# Output of a DFT surrogate

Calculations on the orthorhombic Cu3IF8(011) surface (C222) with ML-r2SCAN meta-GGA yield a work function of 6.4 eV.
Calculations on the tetragonal Nb2Be(111) surface (I4/mcm) with ML-r2SCAN meta-GGA yield a work function of 3.9 eV.